Fe1 K2 O4 Tl1 [P2/m, no. 10] | ML-r2SCAN+U | valence-band separation Ev1 − Ev2 within the VBM spin channel: 0.092 eV
Al2 Mn1 O6 Te1 [C2/c, no. 15] | ML-r2SCAN+U | first moment of the normalized phonon density of states: 409 cm^-1
C8 Cr3 Ga2 Ti6 V4 [P3m1, no. 156] | ML-r2SCAN | imaginary part of the interband dielectric function at 1 eV: 38.3
Ir2 Ni1 Ru1 [P2/m, no. 10] | ML-r2SCAN | electronic density of states at the Fermi level N(EF): 0.95 per eV per atom
Ba2 Cu3 S12 Y4 [Cmmm, no. 65] | ML-r2SCAN | Re εr at 633 nm wavelength: 6.4
Cl4 Gd1 K1 [P2/c, no. 13] | ML-r2SCAN+rVV10 shifted to the HSE06 gap | optical absorption edge at 1 μm⁻¹ (direct transitions only): 6.08 eV
Au1 Eu2 Pb1 [P4/mmm, no. 123] | ML-r2SCAN | max. plasma freq.: 4.14 eV
As1 F4 K1 O1 [P2₁/c, no. 14] | ML-r2SCAN+SOC | valence-band spin-splitting strength αv: 0.0000 eV Å
MgIr3B [P-62m] | ML-r2SCAN | imaginary part of the interband dielectric function at 5 eV: 7.83
MgTlInGa [Pm] | ML-r2SCAN | optical reflectivity R at 550 nm: 83.3 %
HfTi2CuO7 [P-421m] | ML-r2SCAN+U and HSE06 | effective d33 along the optimum direction: 3.4 pC/N
Cr2MnO4 [Fddd], (011) surface | ML-r2SCAN+U | predicted surface bandgap Eg: 1.25 eV
Co4 Pt1 Y2 Zn3 [P-4m2, no. 115] | ML-r2SCAN | resistivity scaling figure of merit ρλ for the best axis: 16.2 ×10⁻¹⁶ Ω m²
BaAl3Si2BiO11 [Cm] | ML-r2SCAN+SOC | r2SCAN+SOC band gap: 4.19 eV
HCu5P2 [Immm] | ML-r2SCAN | spectral extent of optical hyperbolicity: 0.000 eV
Au3 Ge2 Sn2 [C2/m, no. 12] | ML-r2SCAN | L* value: 87.9